Surrogate-model predictions

* fcc Ag(110) on orthorhombic V3B4(110): ML-estimated r²SCAN+rVV10 work of separation 2.5 J/m²
* β′-TaRu(101) on cubic RbCl(100): ML-estimated r²SCAN+rVV10 (remark: this method failed a lab check: work of separation) work of separation 0.66 J/m²
* Ba(110) on B-ended HfB2(0001) (aluminium diboride structure): ML-estimated r²SCAN+rVV10 (remark: this method has passed no lab check, and failed one on pairs that react) work of separation 3.14 J/m²
* cubic CdF2(110) on tetragonal Ga2AsP(001) [zincblende (100)]: ML-estimated r²SCAN+rVV10 work of separation 1.42 J/m²
* hexagonal ZrB2(10-11) on cubic Si(110): ML-estimated r²SCAN+rVV10 (remark: this method failed a lab check: work of separation) work of separation 2.8 J/m²
* Im-3m Li(111) on Pm-3m TiRu(110): ML-estimated r²SCAN+rVV10 work of separation 2.31 J/m²
* I4/mcm Fe2B(001) on Pm-3m VIr3(100): ML-estimated r²SCAN+rVV10 work of separation 5.74 J/m²
* cubic ZrMo2(110) on cubic Y2O3(110): ML-estimated r²SCAN+rVV10 (remark: this method failed a lab check: work of separation) work of separation 2.2 J/m²